# Neural-network predictions for known or invented materials

With ML-RPBE, we obtain for the (12-38) face of Y9TiSi36 (R3) a DFT-RPBE adsorption energy E_ads of N of -0.80 eV. Calculations on amorphous 76.3SiO2-16.1CaO-7.5Nb2O5 (mol%) with ML-r2SCAN with HSE06's shift (remark: a learned potential made the glass; this method failed a lab check) yield an estimated band gap energy by the Tauc method of 4.87 eV.